The (010) surface of CuCoVO4 (Cmcm) (from the bulk band edges) was studied in ML-DFT (r2SCAN), where its ionization energy equals 5.87 eV. Within ML-DFT (r2SCAN), the (20-1) surface of K2CrP2S7 (C2/m) (from the bulk band edges) is found to have an ionization energy of 4.79 eV. The (102) surface of ordered Li0.5Rb0.5S2 (P2/c) (from the bulk band edges) was studied in ML-DFT (r2SCAN), where its ionization energy equals 4.58 eV. The (121) surface of AlPO4 (P42/m) (from the bulk band edges) was studied in ML-r2SCAN+rVV10, where its ionization energy equals 8.56 eV.